Estimates, from a fitted model

Columns: ML-estimated lattice constant a [ångströms]; ML-estimated heat of formation [eV/atom]; ML-estimated thermal conductivity [W/(m K)]
Y0.92Dy0.08MnO3 (P63cm) | 6.60 -3.04 3.79
Al7Ge16 (#121) | 6.99 -0.05 23.8
FeSn0.12Pb1.88 (I4/mcm) | 7.46 0.14 6.4
NbNdNaKO5 (#129) | 5.981 -2.93 1.54
MoDy6O12 (#148) | 9.87 -3.54 2.15
Mo4SnAg4O16 (#88) | 7.22 -1.53 1.03
Be5Mo4 (I4/mmm) | 5.781 -0.20 40.5
Nb2SrP2O11 (#166) | 6.63 -2.85 2.23
Sb0.06Pb0.94 (#225) | 7.25 -0.02 12.3
Hf1.1Mo0.9P (#189) | 7.35 -1.01 11.9
PtPrI5 (#123) | 6.72 -1.03 0.65
Cl6Cs2KLa (#225) | 11.45 -2.47 0.74
Mg3Co (#221) | 5.277 0.00 28.7
V9Ni8Gd26 (#127) | 9.71 -0.14 2.15
Na3Sc2B2.25La0.75O9 (#167) | 10.11 -3.07 2.04
TbB2Ni3 (#191) | 5.292 -0.52 32.6